Estimated by a model fitted to DFT

* I41/amd YSi2(101) on I-42m Ag2BaGeS4(110): ML-predicted r²SCAN+rVV10 (remark: this method failed a lab check: work of separation) ideal work of separation (W_sep) 1.48 J/m^2
* cubic Rb2Se(110) with a tetragonal V3B2(201) overlayer: ML-predicted r²SCAN+rVV10 (remark: this method failed a lab check: work of separation) ideal work of separation (W_sep) 1.03 J/m^2
* orthorhombic PtO2(010) with a cubic ZnS(110) overlayer: ML-predicted r²SCAN+rVV10 ideal work of separation (W_sep) 1.03 J/m^2
* tetragonal Mo2B(211) with a cubic MgAg(100) overlayer: ML-predicted r²SCAN+rVV10 ideal work of separation (W_sep) 2.59 J/m^2
* orthorhombic CaNb2O4(010) with a trigonal Ti2O(0001) overlayer: ML-predicted r²SCAN+rVV10 (remark: this method failed a lab check: work of separation) ideal work of separation (W_sep) 1.89 J/m^2
* hexagonal ZrNi3(0001) with a hexagonal ScB2(0001) overlayer: ML-predicted r²SCAN+rVV10 ideal work of separation (W_sep) 5.75 J/m^2
* Fm-3m Ir2P(110) on Cmcm YSi(010): ML-predicted r²SCAN+rVV10 ideal work of separation (W_sep) 3.47 J/m^2
* Fm-3m Co2MnSi(110) on Pm-3m Pd3Sn(110): ML-predicted r²SCAN+rVV10 ideal work of separation (W_sep) 3.71 J/m^2
* hexagonal Sc5Ge3(0001) with a cubic NiSi2(111) overlayer: ML-predicted r²SCAN+rVV10 ideal work of separation (W_sep) 2.53 J/m^2
* tetragonal CoPt(100) with an orthorhombic Cu2SnTe3(010) overlayer: ML-predicted r²SCAN+rVV10 ideal work of separation (W_sep) 2.17 J/m^2
* Pm-3m SrMg(100) on I4/mmm Cs2HgO2(001): ML-predicted r²SCAN+rVV10 (remark: this method failed a lab check: work of separation) ideal work of separation (W_sep) 1.01 J/m^2
* tetragonal Pa(110) with a tetragonal Ti2N(111) overlayer: ML-predicted r²SCAN+rVV10 ideal work of separation (W_sep) 3.74 J/m^2